Estimated by a model fitted to DFT

## monoclinic ZrO₂, Cr-O pair (Crᵢ–Oᵢ)
ML-predicted HSE06 results
remark: shallow levels aren't counted
(+3/+1) transition level below the conduction band: 3.5 eV

## wurtzite AlN, Ca-In pair (Ca_{Al}–In_{Al})
ML-predicted HSE06 results
remark: shallow levels aren't counted
(+1/0) donor level below the conduction band: 5.11 eV